Estimates, from a fitted model

Columns: ML-estimated high-frequency dielectric constant; ML-estimated formation enthalpy [eV/atom]; ML-estimated volume per atom [Å³]
K$_2$AgInAs$_2$: 8.3 -0.47 28
LiSrNbGeO$_6$: 3.86 -2.70 12.6
Cu$_{0.01}$Bi$_{1.9}$Nd$_{0.1}$Se$_2$S: 18.2 -0.41 27
S$_2$N$_2$O$_3$: 3.14 -0.34 15.8
Al$_{0.56}$In$_{0.03}$Ga$_{0.164}$Fe$_{0.246}$N: 5.5 -1.06 11.0
monoclinic CrTeSe$_4$ (C2/m): 13.8 -0.31 24
Ga$_{10}$Hg$_3$S$_{18}$: 5.8 -0.80 22
EuB$_{0.8}$As$_{0.2}$O$_3$: 3.81 -3.04 11.5
magnesium germanium phosphide (MgGeP$_2$): 8.2 -0.41 22
BaCr$_2$S$_4$: 7.1 -1.38 21
BaY$_{0.97}$Sc$_{0.03}$InO$_4$: 4.09 -2.99 15.0
Ba$_2$Ge$_5$N$_8$: 4.94 -0.52 14.5
Mg0.95Fe0.05O: 3.04 -3.02 9.4
CsPb3Br7: 4.69 -1.18 33
TlOsF$_7$: 2.75 -1.84 16.1
Rb$_{11}$Cd$_2$Cl$_{15}$: 2.42 -2.09 33
CrSbTeSe$_2$: 16.9 -0.41 25
BaMn$_{0.03}$Fe$_{1.76}$Se$_3$: 7.8 -1.08 25
Ge$_3$(YO$_3$)$_4$: 3.31 -3.09 13.7
iodine trifluoride (IF$_3$): 2.93 -1.33 17.3
Gd$_2$SrIn$_2$O$_7$: 4.19 -2.92 13.9
Rb3CrNiF8: 2.17 -2.89 15.4
Sb$_{0.56}$La$_{0.44}$VO$_4$: 4.27 -2.54 13.1
antimony pentabromide (SbBr$_5$): 4.46 -0.47 37
EuFeAs$_2$O$_7$: 3.55 -2.01 13.3
Rb$_3$BH$_6$: 2.56 -0.35 18.1
Sc$_2$SnCl$_6$O: 3.67 -2.25 24
Y$_{12}$HfO$_{20}$: 3.59 -3.94 14.6
MnBi$_{0.12}$Sb$_{1.88}$Te$_4$: 30.2 -0.25 30
Zn$_{0.9}$Ca$_{0.1}$F$_2$: 2.19 -2.80 11.7
Fe$_{1.02}$Te$_{0.9}$Se$_{0.1}$: 13.1 -0.16 21
Cs$_2$FeI$_4$: 3.38 -1.22 46